Estimates for ideal, clean interfaces

## tungsten carbide (10-10)/Gd₃BiO₃(20-1) interface
surrogate r2SCAN+rVV10 results
remark: this method failed a lab check: work of separation
ideal work of separation: 2.52 J m-2